Machine-learning estimates, not calculations

## diamond cubic Si, Bi on Si's site next to interstitial Cl
surrogate HSE06 results
binding energy for all-neutral constituents: 0.58 eV

## m-HfO2, interstitial fluorine beside interstitial chromium
surrogate HSE06 results
binding energy (positive if they attract) (Cr_i(+2) + F_i(-1) → Cr_i–F_i(+1)): 0.86 eV

## 4H-SiC [P63mc], complex of ruthenium on the carbon site and interstitial sodium
surrogate HSE06 results
binding energy of the pair in charge state +3: -0.45 eV

## sapphire (Al2O3), Cu_i-O_i pair
estimated HSE06 results
charge-conserving binding energy for Cu_i(+1) + O_i(0) → Cu_i–O_i(+1): 0.6 eV

## quartz (SiO2) [P3221], strontium at a silicon site beside a F_O substitution
estimated HSE06 results
complex binding energy, F_O(+1) + Sr_Si(-1) → F_O–Sr_Si(0): 3.38 eV

## wurtzite GaN, one As atom in place of a host Ga atom directly beside a single C atom replacing N
ML-predicted HSE06 results
binding energy for all-neutral constituents: 2.95 eV